ML estimates for possibly hypothetical materials (not calculations)

* Ir(100)/arsenene monolayer junction: ML-r2SCAN+rVV10 with HSE06 band edges (remark: this method failed a lab check) electron barrier 1.0 eV